Approximate values: calculated results with some random noise added.

The predicted metastable trap depth E<sub>c</sub> − E<sub>t</sub> (0/-1) for substitutional Mg on the Ti site in tetragonal SrTiO<sub>3</sub> (remark: sensitive to the host's soft mode; the perfect host can distort, which the reference lacks; the host may rearrange around Mg_Ti(0)), using approximate HSE06, is 2.05 eV.
With the approximate r2SCAN+rVV10 with HSE06 band edges functional, the conduction band offset E<sub>c</sub>(TlSbTe<sub>2</sub>) − E<sub>c</sub>(VS<sub>4</sub>) for TlSbTe<sub>2</sub>(01-12) (R-3m) on a VS<sub>4</sub>(11-1) (C2/c) substrate works out to about -0.78 eV.
According to approximate r2SCAN (VASP, relaxed, force limit: 0.01, spin orbit: False), the E<sub>seg</sub> (bulk → site) for silicon contacted by amorphous Ti<sub>0.50</sub>Si<sub>0.50</sub> (sample 10) with In in place of Si at site 1 of plane 2 (4 neighboring Si atoms) equals about -0.6 eV.
For reference, the approximate r²SCAN average segregation energy per defect for the Mo Σ3(111) grain boundary with O substituted at the loose site (2× supercell) is -1.85 eV.
Modelling diffusion of Rh-site In via Rh vacancies in fcc Rh with approximate r²SCAN, one finds that the activation energy of diffusion is about 3.2 eV.
